# ML estimates for materials that may not exist (not simulated directly)

Task: estimate the ML-r²SCAN + spin-orbit coupling result for rhombohedral Br2 F6 Sb1 Tl1 [R3].
Answer: valence spin splitting coefficient α 0.128 eV Å

Task: estimate the ML-r²SCAN + spin-orbit coupling result for Si12H18Br2 [P21].
Answer: valence spin splitting coefficient α 0.091 eV Å

Task: estimate the ML-r²SCAN + spin-orbit coupling result for orthorhombic Ca1 O6 Pd3 Ra2 [Fmmm].
Answer: valence spin splitting coefficient α 0.000 eV Å

Task: estimate the ML-r²SCAN + spin-orbit coupling result for cubic Ag1 Rb1 [Pm-3m].
Answer: valence spin splitting coefficient α 0.000 eV Å

Task: estimate the ML-r²SCAN + spin-orbit coupling result for monoclinic F3 Na1 Tl1 [C2/m].
Answer: valence spin splitting coefficient α 0.000 eV Å

Q: What does ML-r²SCAN + spin-orbit coupling give for orthorhombic Br3 Na1 Rb2 [Cmcm]?
A: The valence spin splitting coefficient α is 0.000 eV Å.

Q: What does ML-r²SCAN + spin-orbit coupling give for monoclinic C₁₈H₂₂Ta₂N₂O₇ [C2]?
A: The valence spin splitting coefficient α is 0.086 eV Å.

Q: What does ML-r²SCAN + spin-orbit coupling give for Se4H10CdS2 [C2/c]?
A: The valence spin splitting coefficient α is 0.000 eV Å.